Surrogate-model predictions

The P-on-Se substitution in the first coordination shell of substitutional Sc on the W site in 2H-WSe2 (P63/mmc) was studied in estimated HSE06, where its binding energy with the Fermi level at mid-gap equals -0.36 eV.